non-crystalline (TiO₂)₀.₅₈₂(Nb₂O₅)₀.₂₈₄(La₂O₃)₀.₁₃₅ by ML-r2SCAN (remark: a learned potential made the glass) => static relative permittivity εr 27
non-crystalline Ge₉As₃₅Se₅₆ by ML-r2SCAN (remark: a learned potential made the glass) => static relative permittivity εr 10